Task: estimate the ML-r²SCAN with HSE06's shift result for amorphous Se0.62Sb0.29Ge0.09 (remark: a learned potential made the glass; this method failed a lab check).
Answer: estimated optical band gap (Tauc) 1.54 eV

Q: What does ML-r²SCAN with HSE06's shift give for amorphous Hf0.44Lu0.37Si0.19O1.81 (remark: a learned potential made the glass; this method failed a lab check)?
A: The estimated optical band gap (Tauc) is 5.67 eV.

Q: What does ML-r²SCAN with HSE06's shift give for amorphous Te0.58Ge0.21Zn0.14Sb0.07 (remark: a learned potential made the glass; this method failed a lab check)?
A: The estimated optical band gap (Tauc) is 0.64 eV.

Q: What does ML-r²SCAN with HSE06's shift give for amorphous gallium lanthanum oxynitride (Ga0.65La0.35O0.896N0.403) (remark: a learned potential made the glass; this method failed a lab check)?
A: The estimated optical band gap (Tauc) is 3.31 eV.

Task: estimate the ML-r²SCAN with HSE06's shift result for amorphous hafnium zirconium boron oxynitride (Hf0.88Zr0.09B0.03O0.794N0.794) (remark: a learned potential made the glass; this method failed a lab check).
Answer: estimated optical band gap (Tauc) 3.18 eV

Q: What does ML-r²SCAN with HSE06's shift give for amorphous Ti0.48Ta0.38Sn0.14O2.19 (remark: a learned potential made the glass; this method failed a lab check)?
A: The estimated optical band gap (Tauc) is 4.14 eV.

Q: What does ML-r²SCAN with HSE06's shift give for amorphous Ge0.36Ga0.3Se0.28As0.06 (remark: a learned potential made the glass; this method failed a lab check)?
A: The estimated optical band gap (Tauc) is 0.82 eV.

Q: What does ML-r²SCAN with HSE06's shift give for amorphous Zr78La14Ti8 oxide (remark: a learned potential made the glass; this method failed a lab check)?
A: The estimated optical band gap (Tauc) is 4.71 eV.

Task: estimate the ML-r²SCAN with HSE06's shift result for amorphous Sn52B30Zr18 oxide (remark: a learned potential made the glass; this method failed a lab check).
Answer: estimated optical band gap (Tauc) 3.54 eV

Q: What does ML-r²SCAN with HSE06's shift give for amorphous Ge0.52S0.33Sn0.15 (remark: a learned potential made the glass; this method failed a lab check)?
A: The estimated optical band gap (Tauc) is 0.54 eV.

Task: estimate the ML-r²SCAN with HSE06's shift result for amorphous Se0.45Ge0.28As0.27 (remark: a learned potential made the glass; this method failed a lab check).
Answer: estimated optical band gap (Tauc) 1.18 eV

Task: estimate the ML-r²SCAN with HSE06's shift result for amorphous HfGeSiOx (Hf:Ge:Si = 58:22:20) (remark: a learned potential made the glass; this method failed a lab check).
Answer: estimated optical band gap (Tauc) 5.54 eV